Estimated by a model fitted to DFT

compound; space group; system; functional; result
rutile titania; -; lithium–nitrogen defect pair (Li_Ti–N_O); surrogate HSE06; binding energy (Li_Ti^3- + N_O^4+ ⇌ (Li_Ti-N_O)^+, energy cost of separating the pair) 1.25 eV
4H-silicon carbide; P6_3mc; aluminum–iron defect pair (Al_Si–Fe_i); surrogate HSE06; binding energy (Al_Si^- + Fe_i^0 ⇌ (Al_Si-Fe_i)^-, energy cost of separating the pair) 0.18 eV
beta-silicon nitride; -; carbon–magnesium defect pair (C_N–Mg_Si); ML-estimated HSE06; binding energy (EF = Ev + Eg/2, energy cost of separating the pair) -1.16 eV
wurtzite ZnO; P63mc; Ga on Zn's site next to interstitial Li; ML-estimated HSE06; binding energy (Ga_Zn^+ + Li_i^+ ⇌ (Ga_Zn-Li_i)^2+, energy cost of separating the pair) -0.56 eV
alpha-aluminium oxide; R-3c; tin–titanium defect pair (Sn_Al–Ti_Al); ML-HSE06; binding energy (p-type limit, EF = Ev, energy cost of separating the pair) -0.4 eV
rutile stannic oxide; P4_2/mnm; hafnium–indium defect pair (Hf_Sn–In_Sn); ML-estimated HSE06; binding energy (Hf_Sn^0 + In_Sn^0 ⇌ (Hf_Sn-In_Sn)^0, energy cost of separating the pair) 0.33 eV
CaF2; Fm-3m; Sc on Ca's site next to Ta on Ca's site; ML-estimated HSE06; binding energy (Sc_Ca^- + Ta_Ca^2- ⇌ (Sc_Ca-Ta_Ca)^3-, energy cost of separating the pair) 0.35 eV
wurtzite gallium(III) nitride; -; yttrium–vacancy defect pair (Y_Ga–V_N); ML-estimated HSE06; binding energy (Y_Ga^0 + V_N^0 ⇌ (Y_Ga-V_N)^0, energy cost of separating the pair) 0.85 eV
bixbyite indium sesquioxide; Ia-3; germanium–scandium defect pair (Ge_In–Sc_In); estimated HSE06; binding energy (Ge_In^+ + Sc_In^0 ⇌ (Ge_In-Sc_In)^+, energy cost of separating the pair) 0.03 eV
rock-salt magnesia; -; carbon–lanthanum defect pair (C_O–La_Mg); ML-predicted HSE06; binding energy (EF = Ev + Eg/2, energy cost of separating the pair) 0.67 eV
silicon-I; -; tellurium–copper defect pair (Te_Si–Cu_i); ML-estimated HSE06; binding energy (neutral defects, energy cost of separating the pair) 0.61 eV
monoclinic hafnium dioxide; P2_1/c; nitrogen–sodium defect pair (N_i–Na_i); ML-estimated HSE06; binding energy (neutral defects, energy cost of separating the pair) 3.52 eV
wurtzite aluminum nitride; P6_3mc; carbon–chlorine defect pair (C_Al–Cl_N); ML-predicted HSE06; binding energy (C_Al^- + Cl_N^2+ ⇌ (C_Al-Cl_N)^+, energy cost of separating the pair) 3.31 eV
HZO (HfZrO4); Pc; bromine–nitrogen defect pair (Br_O–N_O), ordered alloy phase; ML-estimated HSE06; binding energy (Br_O^- + N_O^- ⇌ (Br_O-N_O)^2-, energy cost of separating the pair) 0.09 eV
low quartz (silicon dioxide); -; magnesium–niobium defect pair (Mg_Si–Nb_Si); ML-HSE06; binding energy (Mg_Si^2- + Nb_Si^0 ⇌ (Mg_Si-Nb_Si)^2-, energy cost of separating the pair) 0.35 eV
monoclinic zirconium oxide; -; carbon–chlorine defect pair (C_Zr–Cl_O); ML-HSE06; binding energy (C_Zr^2+ + Cl_O^3+ ⇌ (C_Zr-Cl_O)^5+, energy cost of separating the pair) 1.92 eV